Calculated results with some random noise added

With approximate DFT-HSE06, we obtain for substitutional S next to a C self-interstitial in C (No. 227) (remark: the host may rearrange around S_C–C_i(0)) a (+/0) donor level above the valence band of 0.85 eV.